{"formula": "BaCaMo2O6", "sg": "P-1", "xc": "ML-r2SCAN+U", "remark": "without LO-TO splitting", "highest zone-center phonon [cm⁻¹]": 729}
{"formula": "orthorhombic Ni2BaP4", "sg": "Fddd, #70", "case": "Ba/Ni site exchange, charge: 0", "xc": "ML-r²SCAN", "energy to exchange two nearby atoms [eV]": 5.48}
{"formula": "orthorhombic V6YTe4S4", "sg": "Imm2, #44", "xc": "ML-r²SCAN", "formation energy [eV per atom]": -1.07}
{"formula": "In3Te4Se", "sg": "R-3m", "xc": "ML-HSE", "estimated band gap [eV]": 0.00}
{"formula": "rhombohedral MoNiO3(14-50) surface", "sg": "R-3, #148", "case": "from the bulk band edges", "xc": "ML-r²SCAN", "ionization energy [eV]": 5.35}
{"formula": "CoNi/ZrO2 interface, with 7 interfacial O atoms per nm²", "xc": "ML-r²SCAN", "remark": "a learned potential made the glass", "unrelaxed work of separation [J/m²]": 2.71}
{"formula": "tetragonal Al3Ti6Hf2La", "sg": "P4mm, #99", "xc": "ML-r²SCAN", "estimated band gap [eV]": 0.00}
{"formula": "orthorhombic Na2KSbO4", "sg": "Pmn2_1, #31", "xc": "ML-r²SCAN", "electronic permittivity": 2.59}
{"formula": "orthorhombic TcW7Si2", "sg": "Pmma, #51", "xc": "ML-r²SCAN", "plasma frequency [eV]": 3.84}
{"formula": "amorphous Ta56Y36La8 oxide", "xc": "ML-r2SCAN+rVV10", "remark": "a learned potential made the glass", "formation energy [eV/atom]": -3.41}
{"formula": "HfCaF6", "sg": "Fm-3m", "xc": "ML-r²SCAN", "formation energy [eV per atom]": -3.92}
{"formula": "Rb3Tl2Cl3F2", "sg": "I4/mmm", "xc": "ML-r²SCAN", "mean linear thermal expansion at 300 K [ppm/K]": 30.9}
{"formula": "rhombohedral CoSnTe7PdN", "sg": "R3, #146", "xc": "ML-r2SCAN+rVV10", "formation energy [eV per atom]": -0.12}
{"formula": "orthorhombic In3Se4(100) surface", "sg": "Pbam, #55", "xc": "ML-r²SCAN", "surface energy [J/m²]": 0.21}
{"formula": "melt-quenched amorphous In–Ge–S (17 at.% In, 16 at.% Ge and 67 at.% S)", "xc": "ML-r2SCAN with HSE06's shift", "remark": "a learned potential made the glass; this method failed a lab check", "estimated Tauc gap [eV]": 2.28}
{"formula": "orthorhombic Mo4N3", "sg": "Imm2, #44", "xc": "ML-r²SCAN", "plasma frequency [eV]": 4.20}
{"formula": "tetragonal Zn3Pt2Hf", "sg": "P4/nmm, #129", "xc": "ML-r²SCAN", "phonon-limited resistivity at 300 K [μΩ cm]": 19.7}
{"formula": "6H-SiC(0001)/CoSi interface", "xc": "ML-r2SCAN with HSE06 band edges", "remark": "this method failed a lab check", "electron barrier [eV]": 1.09}
{"formula": "alpha-spodumene (AlLiSi2O6)", "case": "palladium substituting for silicon", "xc": "ML-r2SCAN with HSE06 band edges", "remark": "further charges may be stable", "transition level above valence band (0/-1) [eV]": 3.55}
{"formula": "Al with Ba in solid solution (550 K)", "xc": "ML-r²SCAN", "free energy of segregation to grain boundaries [eV]": -2.25}
{"formula": "monoclinic RuFeLaSrO6", "sg": "Pc, #7", "xc": "ML-r2SCAN+U and HSE06", "static dielectric constant": 29.0}
{"formula": "monoclinic ScCd2AgTe2S2", "sg": "Cm, #8", "case": "neutral tellurium vacancy, tellurium chemical potential at its upper limit", "xc": "ML-r2SCAN+rVV10", "formation energy [eV]": 1.66}
{"formula": "monoclinic Al2Hf2Y3", "sg": "C2/m, #12", "xc": "ML-r²SCAN", "plasma frequency [eV]": 2.13}
{"formula": "β-Al1.5In0.5O3/β-Al0.75Ga1.25O3 on β-Al0.5Ga1.5O3(010)", "xc": "an ML model of a dielectric-dependent hybrid with spin–orbit coupling", "remark": "this method failed a lab check", "electron barrier from the first layer into the second [eV]": 0.03}